Estimated by a model fitted to DFT

Calculations on a film of cubic ZrN (100) on orthorhombic Pd3B (001) with ML-predicted r2SCAN+rVV10 yield a work of separation (WoS) of 2.61 J m-2. Calculations on a film of monoclinic TiO (001) on cubic Ir (100) with ML-predicted r2SCAN+rVV10 yield a work of separation (WoS) of 4.71 J m-2. With ML-predicted r2SCAN+rVV10, we obtain for a film of tetragonal Nb5Ge3 (211) on orthorhombic HfSi (001) a work of separation (WoS) of 3.74 J m-2. Calculations on CoAl (110) on a rock salt-type VC (110) substrate with ML-predicted r2SCAN+rVV10 (remark: this method has passed no lab check, and failed one on pairs that react) yield an interfacial cleavage energy of 4.29 J m-2. Calculations on a film of orthorhombic VB (111) on cubic Ir (110) with ML-predicted r2SCAN+rVV10 yield a work of separation (WoS) of 5.27 J m-2. Calculations on a film of tetragonal Sn (100) on orthorhombic Mg2SiO4 (100) with ML-predicted r2SCAN+rVV10 (remark: this method failed a lab check: work of separation) yield a work of separation (WoS) of 0.53 J m-2. Calculations on P42/mnm Ti2N(110) on P3121 Te(10-10) with ML-predicted r2SCAN+rVV10 (remark: this method failed a lab check: work of separation) yield a work of separation (WoS) of 3.39 J m-2. With ML-predicted r2SCAN+rVV10, we obtain for a film of FeB-type ZrGe (001) on rhombohedral PtTe (0001) a work of separation (WoS) of 1.37 J m-2. With ML-predicted r2SCAN+rVV10, we obtain for I4/m Zr5Te4(110) on P-3m1 Co2AlSi2(11-20) a work of separation (WoS) of 1.38 J m-2. With ML-predicted r2SCAN+rVV10, we obtain for a film of orthorhombic CrSBr (001) on cubic AgBr (100) a work of separation (WoS) of 0.25 J m-2. With ML-predicted r2SCAN+rVV10, we obtain for a film of fcc Au (111) on hexagonal YCu5 (0001) a work of separation (WoS) of 3.35 J m-2. With ML-predicted r2SCAN+rVV10, we obtain for Co (0001) on a CuAl2-type Ta2Si (101) substrate (remark: this method has passed no lab check, and failed one on pairs that react) an interfacial cleavage energy of 4.16 J m-2. Calculations on P63/mmc Zn(0001) on I4/mcm TiSb2(101) with ML-predicted r2SCAN+rVV10 yield a work of separation (WoS) of 1.14 J m-2. With ML-predicted r2SCAN+rVV10, we obtain for a film of orthorhombic LaScO3 (001) on cubic CuI (110) a work of separation (WoS) of 1.04 J m-2. Calculations on a film of B27-TiB (001) on cubic LaNi2 (111) with ML-predicted r2SCAN+rVV10 yield a work of separation (WoS) of 2.96 J m-2. Calculations on a film of CrB-type TaB (010) on β′-TaRu (110) with ML-predicted r2SCAN+rVV10 yield a work of separation (WoS) of 5.75 J m-2.